| crystal | symmetry | theory | remark | highest phonon wavenumber at q = 0 (without LO–TO splitting) [cm⁻¹] |
|---|---|---|---|---|
| YScS3 | Pnma | ML-DFT (r2SCAN) | without LO-TO splitting | 367 |
| Li4Al3Si3O12Cl | P-43n, no. 218 | ML-DFT (r2SCAN) | without LO-TO splitting | 1054 |
| MgSc5N6 | C2/m | ML-DFT (r2SCAN) | without LO-TO splitting | 621 |
| Na3Ni2AgF8 | R3, no. 146 | ML-r²SCAN+U | without LO-TO splitting | 469 |